Estimates from a network trained on simulations (not calculations).

When Bi<sub>15</sub>NbO<sub>64</sub>Te<sub>24</sub> in #160 is calculated with ML-HSE06, the estimated band gap E<sub>g</sub> is 1.35 eV.
When CrHf<sub>6</sub>Te<sub>2</sub> in #189 is calculated with ML-HSE06, the estimated band gap E<sub>g</sub> is 0.00 eV.
We ran ML-HSE06 on Be<sub>2</sub>IrO<sub>6</sub>Pd in #12 and found that its estimated band gap E<sub>g</sub> is 1.23 eV.
We ran ML-HSE06 on MgMnSb<sub>4</sub> in #14 and found that its estimated band gap E<sub>g</sub> is 0.09 eV.
When Ca<sub>4</sub>InN<sub>8</sub>Nb<sub>3</sub> in #166 is calculated with ML-HSE06, the estimated band gap E<sub>g</sub> is 0.00 eV.
When tetragonal CsCdGaSb2 (cesium cadmium gallium antimonide) in #119 is calculated with ML-HSE06, the estimated band gap E<sub>g</sub> is 0.07 eV.
We ran ML-DD-RSH-CAM with spin-orbit coupling on AcO<sub>3</sub>Tm in #62 (remark: 4f levels left out) and found that its estimated band gap E<sub>g</sub> is 7.38 eV.
We ran ML-G0W0 with spin-orbit coupling on IrO<sub>4</sub>Si in #152 and found that its estimated band gap E<sub>g</sub> is 2.33 eV.